Estimated by a model fitted to DFT

Re(0001) deposited on Ta-terminated aluminium diboride-structured TaB2(0001) / estimated r2SCAN+rVV10 (remark: this method has passed no lab check, and failed one on pairs that react) / separation work: 5.7 J/m^2
Ti6Ge5(011)/KH(110) stack / estimated r2SCAN+rVV10 (remark: this method failed a lab check: work of separation) / ideal work of separation (W_sep): 1.19 J/m^2
F-43m VFeSb(110) on R-3m RbLaO2(10-14) / estimated r2SCAN+rVV10 / ideal work of separation (W_sep): 0.93 J/m^2
hexagonal Co(0001)/Ba2TiO4(001) stack / estimated r2SCAN+rVV10 (remark: this method failed a lab check: work of separation) / ideal work of separation (W_sep): 0.77 J/m^2
P63/mmc Tc(10-11) on P63/mmc Zr(10-11) / estimated r2SCAN+rVV10 / ideal work of separation (W_sep): 4.82 J/m^2
bcc W(110)/YbHg(110) stack / estimated r2SCAN+rVV10 / ideal work of separation (W_sep): 2.95 J/m^2
Cu(111)/YGe(010) stack / estimated r2SCAN+rVV10 / ideal work of separation (W_sep): 2.64 J/m^2
Pd(111)/CaMgC2O6(10-11) stack / estimated r2SCAN+rVV10 (remark: this method failed a lab check: work of separation) / ideal work of separation (W_sep): 0.59 J/m^2
Ta5Ge3(110)/MoP(10-11) stack / estimated r2SCAN+rVV10 / ideal work of separation (W_sep): 4.03 J/m^2
ZrB2(10-11)/Ta5N6(0001) stack / estimated r2SCAN+rVV10 / ideal work of separation (W_sep): 3.14 J/m^2
Pnma Ni3B(010) on Pm-3m YbPd(110) / estimated r2SCAN+rVV10 / ideal work of separation (W_sep): 3.04 J/m^2
BaTiF6(10-10)/K3OI(100) stack / estimated r2SCAN+rVV10 / ideal work of separation (W_sep): 0.88 J/m^2
Mo2C(010)/W5Si3(101) stack / estimated r2SCAN+rVV10 / ideal work of separation (W_sep): 5.37 J/m^2
Gd2Ti2O7(100)/NaI(100) stack / estimated r2SCAN+rVV10 / ideal work of separation (W_sep): 0.48 J/m^2
VN(100)/RhTe(10-10) stack / estimated r2SCAN+rVV10 / ideal work of separation (W_sep): 0.77 J/m^2
LaCd(100)/Mo2N(101) stack / estimated r2SCAN+rVV10 / ideal work of separation (W_sep): 3.33 J/m^2
NiGe(101)/NiSi(001) stack / estimated r2SCAN+rVV10 / ideal work of separation (W_sep): 3.25 J/m^2
LaTe(100)/AgAlS2(110) stack / estimated r2SCAN+rVV10 (remark: this method failed a lab check: work of separation) / ideal work of separation (W_sep): 0.88 J/m^2
P-6m2 ZrTe(11-20) on Pm-3m PrMg(100) / estimated r2SCAN+rVV10 / ideal work of separation (W_sep): 1.69 J/m^2
P63/mmc AlTi4N3(0001) on P63/mmc MgMoN2(0001) / estimated r2SCAN+rVV10 (remark: this method failed a lab check: work of separation) / ideal work of separation (W_sep): 2.41 J/m^2
Si(111)/AlP(111)A stack / estimated r2SCAN+rVV10 / ideal work of separation (W_sep): 1.84 J/m^2
Ba(110) deposited on rock salt-structured MgO(110) / estimated r2SCAN+rVV10 (remark: this method failed a lab check: a work of adhesion's change between two substrates) / separation work: 1.43 J/m^2
F-43m SiGe(110) on Pnma Bi2S3(100) / estimated r2SCAN+rVV10 / ideal work of separation (W_sep): 1.08 J/m^2
C2/m NbSb2(10-1) on P-31m Ta2N(0001) / estimated r2SCAN+rVV10 / ideal work of separation (W_sep): 2.73 J/m^2